Machine-learning estimates, not calculations

[ML-predicted r2SCAN] HfSiO4 [I41/amd], As atom at an interstitial site, q = +5, zircon-type: long-range migration barrier = 1.51 eV
[ML-estimated HSE06] 4H-SiC, complex of F substituting for C and one Ag atom in place of a host C atom at nearest-neighbour separation: neutral binding energy = 4.28 eV